Calculated results with some random noise added

| Formula | Space group | System | Method | Remark | Result |
|---|---|---|---|---|---|
| baddeleyite-type HfO2 | - | Ta_Hf-N_i complex | approximate HSE06 | Ta_Hf–N_i(-2) can rearrange into a lower defect; Ta_Hf–N_i can rearrange into a lower defect | ε(0/-2) measured down from the conduction band edge 2.28 eV |
| diamond cubic Si | Fd-3m | P substituting for Si as a nearest neighbour of a single Si interstitial | approximate HSE06 | P_Si–Si_i(0) has rearranged away from the named sites; P_Si–Si_i(-1) has rearranged away from the named sites | 0/-1 ionization level above the VBM 0.92 eV |
| monoclinic ZrO2 | - | complex of Sc at a site normally held by Zr and one Ta atom in place of a host Zr atom at nearest-neighbour separation | approximate HSE06 | - | energy released by the reaction Sc_Zr(-1) + Ta_Zr(+1) → Sc_Zr–Ta_Zr(0) 0.31 eV |
| alpha-quartz SiO2 | - | C at a site normally held by O and a single H interstitial on neighbouring sites | approximate HSE06 | - | ε(+1/0) above the valence band maximum 2.12 eV |
| theta-Al2O3 | - | fluorine substituting for oxygen paired with hafnium on the aluminum site | approximate HSE06 | - | equilibrium binding energy at the valence band's top -0.61 eV |
| C | Fd-3m | one As atom in place of a host C atom in the first coordination shell of the P-on-C substitution | approximate HSE06 | As_C–P_C(0) has rearranged away from the named sites; the host may rearrange around As_C–P_C(0) | +2/0 thermodynamic level (from VBM) 2.66 eV |
| 4H-SiC | - | C interstitial paired with interstitial N | approximate HSE06 | - | thermodynamic charge transition level (+1/-1) from the valence band 2.38 eV |
| wurtzite GaN | - | As at a N site paired with a vacant N site | approximate HSE06 | - | energy of the 0/-1 transition above the valence band top 2.73 eV |